| formula | space group | method | resistivity times mean free path along worst axis [×10⁻¹⁶ Ω m²] |
|---|---|---|---|
| Ti5B2Sb | I4/mcm | ML-DFT (r2SCAN) | 22.2 |